About these data: all values are estimated by a machine-learned model of the named method and are neither calculated nor measured. Some random noise has been added.

The ML-predicted r2SCAN+rVV10 functional places the relaxed separation work (lower of the values for leaving the impurity on the film or on the substrate) for a layer of Ru(0001) on a substrate of rutile-type OsO2(110) with a sheet density of 8.3e14 Cl atoms per cm² sandwiched between them (remark: this method has passed no lab check, and failed one on pairs that react) at 0.9 J/m2.
Entry for one P atom in place of a host W atom paired with a single O adatom at nearest-neighbour distance in monolayer WSe2: ML-predicted HSE06 defect-pair binding energy (all species neutral, positive for attraction) = 1.01 eV.
At the ML-predicted r2SCAN level, the best-site segregation energy (interface minus semiconductor interior) for a single Ag interstitial sitting between the ErAs film and the Si(001) surface (remark: an idealized interface) is about -2.9 eV.
Question: For a single H interstitial at the amorphous Hf0.5Zr0.5O1.45N0.36/Si(001) interface (remark: an idealized interface; a learned potential made the glass), what is the solute segregation energy (energy with the dopant at its preferred interface site less that with it in the semiconductor) in ML-predicted r2SCAN? Answer: -1.3 eV.
Result for the Zn interstitial directly beside one Te atom in place of a host O atom in bixbyite In2O3, ML-predicted HSE06 level, pair dissociation energy (energy needed to split the neutral pair into isolated neutral defects): about 0.30 eV.
System: the nearest-neighbour pair of the Sb-on-N substitution and In on the B sublattice in cubic BN; functional: ML-predicted HSE06; neutral-pair binding energy (positive when the pair is more stable than its separate neutral parts): -1.1 eV.
ML-predicted HSE06 trapping energy (energy released when the neutral cluster binds one more neutral interstitial) for a vacancy whose nearest neighbours include four S in silicon with a single B interstitial attached: 1.9 eV.
In this work, the dopant segregation energy for the Si_Ge substitutional defect at the interface that Ge(001) forms with amorphous HfO2 (remark: an idealized interface; a learned potential made the glass) at the ML-predicted r2SCAN level is -1.79 eV.
